Surrogate-model predictions for known or invented materials:

compound	space group	system	functional	remark	result
amorphous Ta87Y13 oxynitride with 52% N	-	-	ML-r²SCAN+rVV10	a learned potential made the glass	Young's modulus (Y) 140 GPa
Gd2V2O7	Fd-3m	-	ML-hybrid DFT (HSE06)	-	high-frequency dielectric constant 5.6
cubic barium magnesium tungstate (Ba2MgWO6)	Fm-3m	K at the Ba position (K_Ba), optimal growth conditions for forming the defect	ML-r²SCAN with HSE06 band edges	further charges may be stable	formation energy (EF = Eg/2) 0.1 eV
Ga30.1Zn12.3O57.5 glass	-	-	ML-r²SCAN+rVV10	a learned potential made the glass	energy of formation -1.9 eV per atom
orthorhombic Nb5Ga13(110) surface	Cmmm	-	ML-DFT (r2SCAN)	-	work function Φ 4.3 eV
LaY2Sc3S9	P63/m	temperature: 300	ML-r²SCAN+rVV10	-	isotopically pure average lattice thermal conductivity at room temperature (r2SCAN, BTE) 1.8 W m-1 K-1
tetragonal ordered Cd0.5Zn0.5Se	P-4m2	interstitial Cd (Cd_i)	ML-hybrid DFT (HSE06)	further charges may be stable	(+1/0) thermodynamic transition level above the valence band edge 1.8 eV
rhombohedral Y6TeS12	R-3	-	ML-DFT (r2SCAN)	-	predicted band gap 0.7 eV